# A fitted model's guesses (not calculations)

According to an ML model of the study of adsorption in HSE06 (starting from r2SCAN's structures), the (21-30) surface of Ca6Mg2Cd (P-62m) has a CO adsorption energy (HSE06) of -1.53 eV.